Surrogate-model predictions

When Re on Ga's site next to interstitial Li in wurtzite GaN is calculated with surrogate HSE06, the binding energy, neutral complex from neutral partners is 1.02 eV. When an O vacancy beside C substituting for Hf in HfSiO4 in I41/amd is calculated with ML-estimated HSE06, the defect-pair binding energy for C_Hf(-4) + v_O(0) → C_Hf–v_O(-4) is 1.73 eV. We ran ML-HSE06 on a complex of an As_Hf substitution and fluorine substituting for oxygen in monoclinic HfO2 and found that its energy gain upon As_Hf(-1) + F_O(+1) → As_Hf–F_O(0) is 0.53 eV. We ran estimated HSE06 on a single Li interstitial and the Be_W substitutional defect on neighbouring sites in bulk 2H-WS2 and found that its binding energy (positive if they attract) (Be_W(-2) + Li_i(+1) → Be_W–Li_i(-1)) is 1.38 eV. When a complex of lanthanum on the tin site and interstitial sodium in rutile SnO2 in P42/mnm is calculated with ML-HSE06, the energy lowering upon pairing, La_Sn(+1) + Na_i(+1) → La_Sn–Na_i(+2) is 0.04 eV. We ran surrogate HSE06 on a single Ta atom replacing Ga immediately neighbouring a vacancy left by a missing As atom in CuAu-I ordered InGaAs2 in P-4m2 (an ordered alloy) and found that its binding energy of the pair in charge state +1 is 0.5 eV. When the B_Si-Pd_Si pair in diamond cubic Si is calculated with surrogate HSE06, the complex binding energy, B_Si(-1) + Pd_Si(+1) → B_Si–Pd_Si(0) is 0.45 eV. When a complex of a C_i interstitial and interstitial hydrogen in α-Al2O3 in R-3c is calculated with ML-estimated HSE06, the binding energy for E_F pinned at mid-gap is 1.36 eV. We ran ML-estimated HSE06 on silicon replacing a germanium atom beside lanthanum replacing a germanium atom in rutile GeO2 in P42/mnm and found that its binding energy (positive if they attract) (Fermi level at the valence band's top) is 0.46 eV. We ran ML-predicted HSE06 on a P_Ge substitution next to interstitial Be in diamond-cubic Ge in Fd-3m and found that its binding energy in the neutral charge state is 0.46 eV. When Al at an interstitial site and an interstitial Ni atom side by side in wurtzite AlN is calculated with ML-HSE06, the binding energy of the pair in charge state +4 is -1.47 eV. We ran ML-HSE06 on an extra H atom between lattice sites as a nearest neighbour of a single Nb atom replacing B in BN in F-43m and found that its binding energy with pair and constituents neutral is 2.44 eV. When one Se atom in place of a host As atom with Lu at a site normally held by Ga as its nearest neighbour in zinc-blende GaAs in F-43m is calculated with estimated HSE06, the pair binding energy (Lu_Ga(0) + Se_As(+1) → Lu_Ga–Se_As(+1)) is 0.18 eV. We ran estimated HSE06 on the N_O-Sn_Ti complex in anatase (TiO2) and found that its binding energy with the Fermi level at the host's own trapped hole's level is -0.1 eV. We ran surrogate HSE06 on Cu on In's site next to a vacancy of In in zinc-blende InP in F-43m and found that its binding energy evaluated at the conduction band's bottom is -1.12 eV. When Ni on In's site next to Si on O's site in c-In2O3 is calculated with ML-predicted HSE06, the neutral complex dissociation energy is 2.86 eV.